crystal, space group, method, formation energy per atom [eV/atom]
La4GePSe2, No. 10, ML-r²SCAN+rVV10, -1.92
La2GaGe3, Pmm2, ML-GGA-PBEsol, -0.75